## melt-quenched amorphous aluminum yttrium silicon boron oxide (Al0.42Y0.31Si0.22B0.05O1.61)
ML-r2SCAN+rVV10 results
remark: a learned potential made the glass
bond length (mean): 1.97 Å

## amorphous Si69H28Cu3 at 2.488 g/cm³
ML-r2SCAN+rVV10 results
remark: a learned potential made the glass
bond length (mean): 2.29 Å

## melt-quenched amorphous Si-Ge-Zr-O (cation ratio Si:Ge:Zr = 62:20:18)
ML-r2SCAN+rVV10 results
remark: a learned potential made the glass
bond length (mean): 1.74 Å

## amorphous Si58B31P7Li4 oxide
ML-r2SCAN+rVV10 results
remark: a learned potential made the glass
bond length (mean): 1.56 Å

## melt-quenched amorphous gallium yttrium tantalum oxide (Ga0.68Y0.24Ta0.08O1.58)
ML-r2SCAN+rVV10 results
remark: a learned potential made the glass
bond length (mean): 2.02 Å

## amorphous aluminum calcium silicon oxide (Ca/(Al+Ca+Si) = 0.37, Si/(Al+Ca+Si) = 0.23)
ML-r2SCAN+rVV10 results
remark: a learned potential made the glass
bond length (mean): 2.04 Å

## melt-quenched amorphous AlSiON (34.5 at.% Al, 10.9 at.% Si, 16.9 at.% O and 37.7 at.% N)
ML-r2SCAN+rVV10 results
remark: a learned potential made the glass
bond length (mean): 1.83 Å

## melt-quenched amorphous silicon boron lanthanum phosphorus oxide (Si0.45B0.27La0.2P0.08O1.805)
ML-r2SCAN+rVV10 results
remark: a learned potential made the glass
bond length (mean): 1.86 Å

## a-W-Ni-P (36 at.% Ni and 16 at.% P, balance W)
ML-DFT-r2SCAN results
remark: a learned potential made the glass
bond length (mean): 2.67 Å

## melt-quenched amorphous scandium zirconium boron oxide (Sc0.65Zr0.21B0.14O1.605)
ML-r2SCAN+rVV10 results
remark: a learned potential made the glass
bond length (mean): 2.06 Å

## amorphous Al70Zr15Hf10Si5 oxynitride with 46% N
ML-r2SCAN+rVV10 results
remark: a learned potential made the glass
bond length (mean): 1.94 Å

## melt-quenched amorphous C-Al-W (35 at.% Al and 6 at.% W, balance C)
ML-DFT-r2SCAN results
remark: a learned potential made the glass
bond length (mean): 2.14 Å

## amorphous Hf72Si17Ta11 oxynitride with 39% N
ML-r2SCAN+rVV10 results
remark: a learned potential made the glass
bond length (mean): 2.07 Å

## melt-quenched amorphous AlSiSrTaON (12.9 at.% Al, 11.7 at.% Si, 10.5 at.% Sr, 5.2 at.% Ta, 46.6 at.% O and 13.1 at.% N)
ML-r2SCAN+rVV10 results
remark: a learned potential made the glass
bond length (mean): 2.10 Å

## melt-quenched amorphous zinc niobium tungsten oxide (Zn0.54Nb0.27W0.19O1.785)
ML-r2SCAN+rVV10 results
remark: a learned potential made the glass
bond length (mean): 1.95 Å

## melt-quenched amorphous S-Sb-Bi-Te (24 at.% Sb, 24 at.% Bi and 6 at.% Te, balance S)
ML-r2SCAN+rVV10 results
remark: a learned potential made the glass
bond length (mean): 2.62 Å

## a-W-B-Fe-Cu (17 at.% B, 12 at.% Fe and 8 at.% Cu, balance W)
ML-DFT-r2SCAN results
remark: a learned potential made the glass
bond length (mean): 2.69 Å

## melt-quenched amorphous HfLuON (28.1 at.% Hf, 7.9 at.% Lu, 55.6 at.% O and 8.3 at.% N)
ML-r2SCAN+rVV10 results
remark: a learned potential made the glass
bond length (mean): 2.15 Å

## melt-quenched amorphous Se-S-Ge (37 at.% S and 20 at.% Ge, balance Se)
ML-r2SCAN+rVV10 results
remark: a learned potential made the glass
bond length (mean): 2.29 Å

## melt-quenched amorphous Si-P-O (45 at.% P and 4 at.% O, balance Si, ρ = 3.156 g/cm³)
ML-r2SCAN+rVV10 results
remark: a learned potential made the glass
bond length (mean): 2.19 Å

## amorphous Ge56Sb21Zn14Zr9 oxide
ML-r2SCAN+rVV10 results
remark: a learned potential made the glass
bond length (mean): 1.89 Å

## amorphous Y37Se46In17
ML-r2SCAN+rVV10 results
remark: a learned potential made the glass
bond length (mean): 2.77 Å

## melt-quenched amorphous Hf-N (44 at.% N, balance Hf, ρ = 2.618 g/cm³)
ML-r2SCAN+rVV10 results
remark: a learned potential made the glass
bond length (mean): 2.24 Å

## amorphous Sb37As22Se41
ML-r2SCAN+rVV10 results
remark: a learned potential made the glass
bond length (mean): 2.64 Å

## amorphous Si57Co43 oxynitride with 10% N
ML-r2SCAN+rVV10 results
remark: a learned potential made the glass
bond length (mean): 1.80 Å

## amorphous Si42C32H15Ta11 at 2.603 g/cm³
ML-r2SCAN+rVV10 results
remark: a learned potential made the glass
bond length (mean): 1.99 Å

## amorphous C49P46H5 at 2.234 g/cm³
ML-r2SCAN+rVV10 results
remark: a learned potential made the glass
bond length (mean): 1.88 Å

## melt-quenched amorphous Ta-N (36 at.% N, balance Ta, ρ = 2.505 g/cm³)
ML-r2SCAN+rVV10 results
remark: a learned potential made the glass
bond length (mean): 2.24 Å

## amorphous Co52Hf35Te13 oxide
ML-r2SCAN+rVV10 results
remark: a learned potential made the glass
bond length (mean): 2.05 Å

## melt-quenched amorphous zirconium tin aluminum gallium oxide (Zr0.37Sn0.28Al0.24Ga0.11O1.825)
ML-r2SCAN+rVV10 results
remark: a learned potential made the glass
bond length (mean): 2.03 Å

## amorphous Y43Si29Hf28 oxide
ML-r2SCAN+rVV10 results
remark: a learned potential made the glass
bond length (mean): 2.11 Å

## melt-quenched amorphous Ge-Te-B (30 at.% Te and 25 at.% B, balance Ge)
ML-r2SCAN+rVV10 results
remark: a learned potential made the glass
bond length (mean): 2.44 Å